# Approximate values from a learned model for real and hypothetical materials

Bi (0001)/1L MoS$_{2}$ junction by ML-r2SCAN+rVV10 with HSE06 band edges (remark: this method failed a lab check) -> electron injection barrier 0.18 eV